# Properties predicted by machine learning for known or invented materials (not calculations)

At the ML-r²SCAN level, TlZnInF6 (Imma) shows an effective mass of holes of 4.1 m_0. At the ML-r²SCAN level, Zn(HSeO4)2 (C2) shows an effective mass of holes of 4.9 m_0. At the ML-r2SCAN+rVV10 level, CuSbCl (R-3m) shows an effective mass of holes of 0.68 m_0. At the ML model of a calculation of effective masses (r2SCAN on HSE06's structure, without spin-orbit coupling) level, LiScAs2S6 (P-31c) shows a mean hole effective mass mh* of 1.84 m_0.